Estimated by a model fitted to DFT

compound & functional & remark & result \\
\hline
hexagonal thulium(10-11)/rhombohedral MgAl2Se4(0001) interface & estimated r²SCAN+rVV10 & this method failed a lab check: work of separation & work of interfacial separation 1.3 J m-2 \\
hexagonal LiPd(10-10)/cubic copper(I) iodide (100) interface & estimated r²SCAN+rVV10 & this method failed a lab check: work of separation & work of interfacial separation 0.9 J m-2 \\
P-3m1 Ta2C(0001) on Im-3m Ta(110) & estimated r²SCAN+rVV10 & - & work of interfacial separation 5.8 J m-2 \\
rhombohedral nickel subsulfide (01-12)/orthorhombic chrome carbide (101) interface & estimated r²SCAN+rVV10 & - & work of interfacial separation 3.4 J m-2 \\
molybdenum(110)/Sn-terminated strontium stannate (010) (orthorhombic perovskite type) & estimated r²SCAN+rVV10 & this method failed a lab check: a work of adhesion's change between two substrates & work of separation (WoS) 3 J m-2 \\
thallium(0001)/barium fluoride (110) (fluorite type) & estimated r²SCAN+rVV10 & this method failed a lab check: a work of adhesion's change between two substrates & work of separation (WoS) 0.3 J m-2 \\
tetragonal hafnium oxide (100)/cubic cesium hexachlorostannate (110) interface & estimated r²SCAN+rVV10 & - & work of interfacial separation 0.4 J m-2 \\
hexagonal titanium diboride (10-12)/tetragonal ditantalum silicide (101) interface & estimated r²SCAN+rVV10 & - & work of interfacial separation 4.2 J m-2 \\
hexagonal molybdenum mononitride (10-10)/fluorite-type nickel disilicide (110) interface & estimated r²SCAN+rVV10 & - & work of interfacial separation 2.9 J m-2 \\
P-4m2 Si3Ge(112) [diamond structure (110)] on Pm-3m KMgH3(110) & estimated r²SCAN+rVV10 & - & work of interfacial separation 1.6 J m-2 \\
indium(101)/hafnium disilicide (101) (C49 type) & estimated r²SCAN+rVV10 & this method has passed no lab check, and failed one on pairs that react & work of separation (WoS) 1.5 J m-2 \\
hexagonal dysprosium(0001)/bcc lithium(111) interface & estimated r²SCAN+rVV10 & - & work of interfacial separation 1.4 J m-2 \\
I4/mcm Zr2Si(001) on Ccce AuSn4(010) & estimated r²SCAN+rVV10 & - & work of interfacial separation 3 J m-2 \\
P42/mnm MgSb2O6(001) on Cmcm InI(010) & estimated r²SCAN+rVV10 & - & work of interfacial separation 1.6 J m-2 \\
tantalum nitride (11-20) [P-62m]/orthorhombic FeAl3Si2(100) interface & estimated r²SCAN+rVV10 & - & work of interfacial separation 2.2 J m-2 \\
cubic SrPd2(111)/cubic zirconium carbide (100) interface & estimated r²SCAN+rVV10 & - & work of interfacial separation 1.9 J m-2 \\
hexagonal hafnium diboride (10-11)/rutile iridium oxide (100) interface & estimated r²SCAN+rVV10 & - & work of interfacial separation 4.3 J m-2 \\
aluminum(001)/magnesium gallate (001) (spinel type) & estimated r²SCAN+rVV10 & this method failed a lab check: a work of adhesion's change between two substrates & work of separation (WoS) 0.7 J m-2 \\
tetragonal BaNb7O9(001)/cubic titanium nitride (100) interface & estimated r²SCAN+rVV10 & - & work of interfacial separation 2.4 J m-2 \\
cubic PdCu3(110)/rhombohedral antimony telluride (0001) interface & estimated r²SCAN+rVV10 & this method failed a lab check: work of separation & work of interfacial separation 1.6 J m-2 \\
rhombohedral lithium tantalate (11-20)/tetragonal iron(II) fluoride (001) interface & estimated r²SCAN+rVV10 & - & work of interfacial separation 1.5 J m-2 \\
cubic FeCo(110)/hexagonal vanadium aluminum carbide (0001) interface & estimated r²SCAN+rVV10 & - & work of interfacial separation 5.3 J m-2 \\
Pnnm CrB4(100) on Amm2 BaTiO3(010) & estimated r²SCAN+rVV10 & this method failed a lab check: work of separation & work of interfacial separation 2.4 J m-2 \\
hexagonal nickel antimonide (10-10)/cubic SrTl(100) interface & estimated r²SCAN+rVV10 & - & work of interfacial separation 1.8 J m-2 \\
orthorhombic TcP3(100)/4H silicon carbide (0001)B interface & estimated r²SCAN+rVV10 & - & work of interfacial separation 3.6 J m-2 \\
Fm-3m Ni(110) on Pmn21 WTe2(001) & estimated r²SCAN+rVV10 & - & work of interfacial separation 1.7 J m-2 \\
rhombohedral KDyS2(0001)/tetragonal praseodymium oxyiodide (001) interface & estimated r²SCAN+rVV10 & - & work of interfacial separation 0.2 J m-2 \\
cubic Laves phase ScNi2(110)/orthorhombic Y3Ge4(001) interface & estimated r²SCAN+rVV10 & - & work of interfacial separation 3.1 J m-2 \\
WC-type molybdenum phosphide (10-10)/tetragonal Ti4O5(100) interface & estimated r²SCAN+rVV10 & - & work of interfacial separation 2.7 J m-2 \\
tetragonal Zr3Si(100)/cubic LaRh2(100) interface & estimated r²SCAN+rVV10 & - & work of interfacial separation 3.9 J m-2 \\
pyrite-type ruthenium ditelluride (100)/orthorhombic Ba2PdF6(100) interface & estimated r²SCAN+rVV10 & - & work of interfacial separation 0.8 J m-2 \\
silver(111)/MgB-terminated magnesium diboride (10−14) (aluminium diboride type) & estimated r²SCAN+rVV10 & this method has passed no lab check, and failed one on pairs that react & work of separation (WoS) 2 J m-2 \\